Formula & Space group & System & Method & Result \\
\hline
tetragonal Cu$_{4}$Lu & No. 87 & - & ML-DFT (r2SCAN) & reflectivity for light of wavelength 633 nm 63 % \\
Ti2Re2NiSb3Rh9 & I4/mmm & - & ML-DFT (r2SCAN) & optical absorption per unit volume of a small spherical particle in water between 400 and 700 nm 9 μm²/μm³ \\
KV3S8 & P21/m & at 300 K & ML-DFT (r2SCAN) & median phonon lifetime (heat-carrying modes) 3.4 ps \\
triclinic I$_{4}$LaLiNaNb & No. 2 & - & ML-DFT (r2SCAN) & intensity of the strongest IR band 264 km/mol \\
Zn2Sn3O8 & P4332 & at 300 K & ML-DFT (r2SCAN) & 50% quantile of the κ$_{L}$-weighted phonon frequency distribution 47 cm^-1 \\
triclinic Cr$_{2}$LuO$_{18}$SnW$_{4}$ & No. 2 & - & ML-PBEsol+U & electronic zero-frequency reflectivity R(0) 0.16 \\
rhombohedral Al$_{6}$Fe$_{3}$Ir$_{3}$Re$_{10}$ & No. 160 & - & ML-DFT (r2SCAN) & magnitude of the spin polarisation of the Fermi-level density of states 1 % \\
tetragonal Co$_{3}$EuGa$_{14}$Mg$_{2}$ & No. 107 & - & ML-DFT (r2SCAN) & maximum integrated spin magnetization within an atomic sphere 6.8 μB \\